Machine-learning estimates, not calculations

Task: estimate the surrogate r2SCAN+rVV10 result for I41/a SrWO4(112) on R-3 BaSnF6(10-10).
Answer: work of separation 0.66 J/m²